Surrogate-model predictions

{"formula": "β-Si3N4", "case": "P substituting for Si as a nearest neighbour of one Sr atom in place of a host Si atom", "xc": "ML-estimated HSE06", "binding energy associated with P_Si(+1) + Sr_Si(0) → P_Si–Sr_Si(+1) [eV]": 0.92}
{"formula": "α-Al2O3", "sg": "R-3c", "case": "nearest-neighbor pair of an extra, interstitial N atom and Ge replacing an Al atom", "xc": "estimated HSE06", "remark": "shallow levels aren't counted", "thermodynamic charge transition level (0/-2) from the valence band [eV]": 5.92}